# Properties predicted by machine learning (not calculations)

Compound, Symmetry, Theory, Remark, Result
CrCuB3Mo, "Pm, #6", ML-r²SCAN, -, formation energy -0.3 eV atom⁻¹
amorphous As7Ge19Se74, -, ML-r2SCAN+D3, a learned potential made the glass, E_form -0.1 eV atom⁻¹